Values estimated by a neural network (not first-principles results)

Calculations on Al0.625Ga0.375As/Si0.53125Ge0.46875 on In0.25Al0.75P(001) with ML-HSE06 + SOC (remark: this method failed a lab check) yield an electron barrier from the first layer into the second of -0.23 eV.
With ML-HSE06 + SOC, we obtain for the InAlP (In fraction 0.9375)/CdSSe (Se fraction 0.4375) heterojunction grown on GaAs0.625Sb0.375(001) (remark: this method failed a lab check) an electron barrier from the first layer into the second of -0.42 eV.
Calculations on the GaAs/InAlP (In fraction 0.25) heterojunction grown on InP(001) with ML-HSE06 + SOC (remark: this method failed a lab check) yield an electron barrier from the first layer into the second of 0.23 eV.
Calculations on the In0.125Al0.5Ga0.375As0.5625P0.4375/In0.3125Al0.6875As0.375P0.625 heterojunction grown on GaAs(001) with ML-HSE06 + SOC (remark: this method failed a lab check) yield an electron barrier from the first layer into the second of -0.11 eV.